Surrogate-model predictions

ML-HSE06 run on quartz (O₂Si) (P3₂21, #154), pair made of an As substitutional on Si and a Ca substitutional on Si (remark: shallow levels aren't counted) finished: transition level above valence band (-1/-3) = 6.27 eV
ML-estimated HSE06 run on monoclinic O₂Zr, pair made of a Ti substitutional on Zr and the vanadium interstitial (remark: shallow levels aren't counted) finished: transition level above valence band (+2/+1) = 2.99 eV
surrogate HSE06 run on corundum (Al₂O₃), pair made of a Mg substitutional on Al and a P substitutional on Al (remark: shallow levels aren't counted) finished: transition level above valence band (+1/-1) = 5.3 eV
ML-estimated HSE06 run on monoclinic Ga₂O₃, pair made of a C substitutional on Ga and a Re substitutional on Ga (remark: shallow levels aren't counted) finished: transition level above valence band (+4/+3) = 1.34 eV